Approximate values: calculated results with some random noise added.

Density functional theory with approximate r2SCAN puts the interface segregation energy with respect to a bulk-like site in Si$_{0.5}$Ge$_{0.5}$ for tellurium occupying Ge or Si lattice sites at the interface of Si$_{0.5}$Ge$_{0.5}$ on (001)-oriented silicon (1.69×10¹⁴ per cm²) (remark: the alloy is an ordered stand-in) at about -0.07 eV.
Turning to interstitial sodium at the interface of germanium grown on (001)-oriented Si$_{0.25}$Ge$_{0.75}$ (1.59×10¹⁴ per cm²) (remark: the alloy is an ordered stand-in), the approximate r2SCAN interface segregation energy with respect to a bulk-like site in Si$_{0.25}$Ge$_{0.75}$ amounts to 0.0 eV.
Evaluating the interface segregation energy with respect to a bulk-like site in Si$_{0.75}$Ge$_{0.25}$ for bismuth occupying Ge or Si lattice sites at the interface of Si$_{0.75}$Ge$_{0.25}$ on (001)-oriented silicon (1.69×10¹⁴ per cm²) (remark: the alloy is an ordered stand-in) with approximate HSE06 gives about 0.0 eV.
The interface segregation energy with respect to a bulk-like site in In$_{0.25}$Ga$_{0.75}$N obtained with approximate r2SCAN for substitutional O on the N site at the In$_{0.25}$Ga$_{0.75}$N/GaN(0001) interface (2.85×10¹⁴ per cm²) is -0.02 eV.
If you need the interface segregation energy with respect to a bulk-like site in GaAs for Fe in place of Al or Ga at the interface of Al0.5Ga0.5As on GaAs(001) (1.56×10¹⁴ per cm²), approximate HSE06 gives about -0.1 eV.
For P in place of N at the interface of In0.25Ga0.75N on GaN(0001) (0.71×10¹⁴ per cm²), the interface segregation energy with respect to a bulk-like site in In$_{0.25}$Ga$_{0.75}$N expected from approximate r2SCAN is -0.06 eV.
Using approximate HSE06, we find that the interface segregation energy with respect to a bulk-like site in In$_{0.25}$Ga$_{0.75}$As for H_i at the In$_{0.25}$Ga$_{0.75}$As/GaAs(001) heterointerface (1.56×10¹⁴ per cm²) is about 0.09 eV.
The table lists the approximate r2SCAN impurity energy at the interface relative to the Si interior for Sb_Ge or Sb_Si at the Ge/Si(110) interface (0.8×10¹⁴ per cm²) as 0.08 eV.
For the interface segregation energy with respect to a bulk-like site in In$_{0.5}$Al$_{0.5}$As for the Zn-on-Al or Zn-on-In substitutional defect at the interface of In$_{0.5}$Al$_{0.5}$As on (001) InP (0.72×10¹⁴ per cm²), the approximate r2SCAN value is about 0.01 eV.
